However they are worded, all statements below give machine-learned estimates of the named method's results, not calculations or measurements. Some random noise has been added.

As for a pair of adjacent defects in GaSb comprising Mn at an interstitial site and the F-on-Sb substitution, the pair dissociation energy (energy needed to split the neutral pair into isolated neutral defects) with ML-HSE06 comes out at 2.1 eV.
For a system consisting of substitutional In on the Ge site in the first coordination shell of substitutional H on the O site in GeO2 (P42/mnm) (remark: all defects neutral), the ML-HSE06 binding energy is about 0.9 eV.
For a system consisting of SrTiO3 (I4/mcm) containing Sc substituting for Ti and Au at a site normally held by Ti as nearest neighbours, the ML-HSE06 neutral-pair binding energy (positive when the pair is more stable than its separate neutral parts) is 0.1 eV.
Our ML-r2SCAN+rVV10 estimate of the relaxed interfacial work of separation for C40-type TaSi2(11-21) coated with CuAu(101), with Mn at a coverage of 1/2 ML at the boundary (remark: this method has passed no lab check, and failed one on pairs that react) is 2.83 J/m².
Evaluating the work of separation (relaxed separated slabs minus the joined interface, per unit area, with the impurity on its preferred side) for a film of Rh(111) on FeB-type TiSi(110) with C at a dose of 1.2e15 cm^-2 at the interface (remark: this method has passed no lab check, and failed one on pairs that react) with ML-r2SCAN+rVV10 gives 3.1 J/m2.
We consider the nearest-neighbour pair of a single Li interstitial and O occupying one Ge site in SiGe, for which the ML-HSE06 binding energy (energy released when two neutral defects form a neutral pair) is 1.19 eV.
With ML-HSE06, the cluster binding energy (isolated neutral vacancy and dopants minus the neutral cluster) for a vacancy whose nearest neighbours include two As and two Ga in Ge (Fd-3m) is 4.2 eV.
If ML-HSE06 is used for a monovacancy with two Se substituted in its first shell in silicon after capturing an extra Li atom between lattice sites (remark: all defects neutral), the resulting interstitial trapping energy is 1.56 eV.
The ML-r2SCAN number for the dopant segregation energy (positive if the dopant prefers the semiconductor interior to every interface site) of TaSi2 (CrSi2 type) on Ge(110) with one Au atom in an interstitial position at the interface (remark: an idealized interface) is -2.2 eV.
The table lists the ML-HSE06 pair binding energy (neutral charge states, negative if unbound) for an extra Sc atom between lattice sites with interstitial Au as its nearest neighbour in CeO2 as 2.2 eV.
For the Li interstitial at the Si(001) face beneath a layer of amorphous Al2O3 (remark: an idealized interface; a learned potential made the glass), we find the ML-r2SCAN dopant segregation energy (best interface site relative to the semiconductor interior, negative if the interface is preferred) to be about -1.3 eV.
For Al3Sc(111) in contact with Zr-ended aluminium diboride-type ZrB2(0001) across an interface containing B at an areal density of 6.2 nm^-2 (remark: not checked against measurements), we find the ML-r2SCAN impurity-modified work of separation to be about 3.3 J/m².
Property: dopant segregation energy (positive if the dopant prefers the semiconductor interior to every interface site); system: interstitial O at an interface site in the Zr3In/Si(001) stack (remark: an idealized interface); ML-r2SCAN value: -0.41 eV.
Based on ML-HSE06, the capture energy (drop in energy on adding one neutral interstitial to the neutral cluster) for the defect in Si made by adding a single Nb interstitial to the vacancy-centred In4V cluster is estimated at 0.73 eV.
